hexagonal Zr4GeC2As (P-6m2, hexagonal) was studied in ML-r²SCAN, where its visible light transmission (VLT) through a 10 nm film equals 27.9 %.
tetragonal Ga4Ir5Nb (P4/mmm, tetragonal) was studied in ML-r²SCAN, where its visible light transmission (VLT) through a 10 nm film equals 24.9 %.
tetragonal In3ZnZr2 (I4_1md, tetragonal) was studied in ML-r²SCAN, where its visible light transmission (VLT) through a 10 nm film equals 20.7 %.
Within ML-r²SCAN, Ba2Pd7Mg12 (P-6) is found to have a visible light transmission (VLT) through a 10 nm film of 37.9 %.
Sr2Rh2P (C2/c) was studied in ML-r²SCAN, where its visible light transmission (VLT) through a 10 nm film equals 31.5 %.
Within ML-r²SCAN, tetragonal ZnVY8Se4S2 (I-4m2, tetragonal) is found to have a visible light transmission (VLT) through a 10 nm film of 45.9 %.
Ba3Au8Al (R3m) was studied in ML-r²SCAN, where its visible light transmission (VLT) through a 10 nm film equals 33.8 %.
Within ML-r²SCAN, tetragonal Ir4SrGe6 (I-42m, tetragonal) is found to have a visible light transmission (VLT) through a 10 nm film of 25.2 %.
rhombohedral Cr2Ge2CO (R-3m, rhombohedral) was studied in ML-r²SCAN, where its visible light transmission (VLT) through a 10 nm film equals 22.7 %.
hexagonal W3KTe3 (P6_3/m, hexagonal) was studied in ML-r2SCAN+rVV10, where its visible light transmission (VLT) through a 10 nm film equals 35.8 %.
LaPd2Zn4 (P42/mnm) was studied in ML-r²SCAN, where its visible light transmission (VLT) through a 10 nm film equals 24.8 %.
LaPd2Sb2 (P4/nmm) was studied in ML-r²SCAN, where its visible light transmission (VLT) through a 10 nm film equals 28.5 %.
Within ML-r²SCAN, tetragonal Zn3CuCa4 (P4/mmm, tetragonal) is found to have a visible light transmission (VLT) through a 10 nm film of 49.0 %.
tetragonal Ir3Si2 (P4/mmm, tetragonal) was studied in ML-r²SCAN, where its visible light transmission (VLT) through a 10 nm film equals 36.8 %.
Within ML-r²SCAN, rhombohedral Al3U6ZrMg (R-3m, rhombohedral) is found to have a visible light transmission (VLT) through a 10 nm film of 14.9 %.
Within ML-r²SCAN, monoclinic Au4Zn2Sr3 (C2/m, monoclinic) is found to have a visible light transmission (VLT) through a 10 nm film of 37.7 %.
orthorhombic Ti2Y2LiO5S2 (Immm, orthorhombic) was studied in ML-r²SCAN, where its visible light transmission (VLT) through a 10 nm film equals 93 %.
Within ML-r²SCAN, cubic GaZnAgY (F-43m, cubic) is found to have a visible light transmission (VLT) through a 10 nm film of 19.1 %.
Within ML-r²SCAN, tetragonal ZnFe8 (I4/mmm, tetragonal) is found to have a visible light transmission (VLT) through a 10 nm film of 25.6 %.
Within ML-r2SCAN+rVV10, monoclinic GaCa3P (C2/m, monoclinic) is found to have a visible light transmission (VLT) through a 10 nm film of 43.0 %.
Co9In2Al (P4/mmm) was studied in ML-r²SCAN, where its visible light transmission (VLT) through a 10 nm film equals 27.1 %.
hexagonal Ni4Al3Hf2 (P6_3/mmc, hexagonal) was studied in ML-r²SCAN, where its visible light transmission (VLT) through a 10 nm film equals 25.5 %.
Nb3PbC2S2 (R-3m) was studied in ML-r²SCAN, where its visible light transmission (VLT) through a 10 nm film equals 32.7 %.
Within ML-r²SCAN, Hf6NiGaSb (P-6) is found to have a visible light transmission (VLT) through a 10 nm film of 24.5 %.
Within ML-r²SCAN, ZrGaCu8Mo2Ir10 (P4/mmm) is found to have a visible light transmission (VLT) through a 10 nm film of 14.2 %.
Within ML-r²SCAN, orthorhombic AlWV2 (Pmma, orthorhombic) is found to have a visible light transmission (VLT) through a 10 nm film of 16.4 %.
Within ML-r²SCAN, monoclinic NbHfCa2N4 (P2/m, monoclinic) is found to have a visible light transmission (VLT) through a 10 nm film of 75.3 %.
monoclinic Y6CTe3S2 (C2/m, monoclinic) was studied in ML-r²SCAN, where its visible light transmission (VLT) through a 10 nm film equals 53.5 %.
Within ML-r²SCAN, Sr3Ni2Zn9 (Immm) is found to have a visible light transmission (VLT) through a 10 nm film of 31.1 %.
Gd2NP (R-3m) was studied in ML-r²SCAN, where its visible light transmission (VLT) through a 10 nm film equals 49.5 %.
Within ML-r²SCAN, tetragonal ThMnPd2N (P4/mmm, tetragonal) is found to have a visible light transmission (VLT) through a 10 nm film of 31.4 %.
Within ML-r²SCAN, orthorhombic Ru2Ni3Mo2 (Cccm, orthorhombic) is found to have a visible light transmission (VLT) through a 10 nm film of 9.0 %.